About these data: all values are estimated by a machine-learned model of the named method and are neither calculated nor measured. Some random noise has been added.

With the ML-estimated HSE06 functional, the binding energy (drop in energy from two distant neutral defects to one neutral pair) for the Cl-on-O substitution immediately neighbouring a single C atom replacing Sn in rutile SnO2 works out to 2.9 eV.
Using ML-estimated HSE06, we find that the binding energy (drop in energy from two distant neutral defects to one neutral pair) for wurtzite BeO with W occupying one Be site sitting right next to Bi on the O sublattice is 4.96 eV.
Within ML-estimated HSE06, the defect-pair binding energy (all species neutral, positive for attraction) for H occupying one Te site and one C atom in place of a host Te atom side by side in zinc-blende ZnTe comes to 1.3 eV.
For the binding energy (drop in energy from two distant neutral defects to one neutral pair) of the V_B defect adjacent to Co occupying one B site in zinc-blende BAs, ML-estimated HSE06 yields 2.3 eV.
For the nearest-neighbour pair of a vacancy left by a missing Ga atom and Sn at a site normally held by Ga in GaP (F-43m) (remark: all defects neutral), we find the ML-estimated HSE06 defect-pair binding energy to be 1.93 eV.
If you need the neutral complex binding energy for interstitial H with H on the O sublattice as its nearest neighbour in bixbyite In2O3, ML-estimated HSE06 gives 0.8 eV.
For an interstitial Cl atom and an interstitial N atom side by side in fluorite CaF2 (remark: all defects neutral), we find the ML-estimated HSE06 pair binding energy to be about 4.08 eV.
Based on ML-estimated HSE06, the defect-pair binding energy for the first-neighbour pair formed by In substituting for Hf and Mg at a site normally held by Hf in HfO2 (P21/c) (remark: all defects neutral) is estimated at 0.3 eV.
